Properties predicted by machine learning:

At the ML-HSE06 hybrid DFT level, a Mg dopant on an Al site (MgAl) in BAl7N8 (space group #8) (remark: further charges may be stable) shows an ε(−/0) − Ev of 0.88 eV.

At the ML-HSE06 hybrid DFT level, N on P's site in CdIn4P4Se (space group R3m) (remark: further charges may be stable) shows an ε(−/0) − Ev of 1.56 eV.

At the ML-HSE06 hybrid DFT level, an Al dopant on a Ti site (AlTi) in Ti3N4 (space group #62) (remark: further charges may be stable) shows an ε(−/0) − Ev of 0.02 eV.

At the ML-HSE06 hybrid DFT level, a N dopant on an O site (NO) in BaGeTeO6 (space group #149) (remark: further charges may be stable) shows an ε(−/0) − Ev of 3.01 eV.

According to ML-r2SCAN with HSE06 band edges, a vacant vanadium site (Va_V) in CsV4S8 (space group #5) (remark: further charges may be stable) has an ε(−/0) − Ev of 0.72 eV.

At the ML-DD-RSH-CAM level, a C dopant on an As site (CAs) in Zn2As2O7 (space group #15) (remark: further charges may be stable) shows an ε(−/0) − Ev of 3.02 eV.

At the ML-r2SCAN with HSE06 band edges level, an O self-interstitial (O_i) in Co4B6O15 (space group #146) (remark: further charges may be stable) shows an ε(−/0) − Ev of 2.36 eV.

At the ML-HSE06 hybrid DFT level, a Si dopant on a Ga site (SiGa) in Ga4AsP3 (space group #215) (remark: further charges may be stable) shows an ε(−/0) − Ev of 2.05 eV.